Compound	Theory	Remark	Interfacial work of adhesion (bounded above by 2γ of the metal) [J m⁻²]
Re(0001) bonded to zinc blende-type SiC(110)	ML-r2SCAN+rVV10	this method failed a lab check	4.00
Ru(0001) bonded to Ti2N(111)	ML-r2SCAN+rVV10	this method failed a lab check	4.04
K(110) bonded to MoSi2(110)	ML-r2SCAN+rVV10	this method failed a lab check	0.260
CuAu(101) bonded to Al-terminated Ti2AlN(0001)	ML-r2SCAN+rVV10	this method failed a lab check	2.91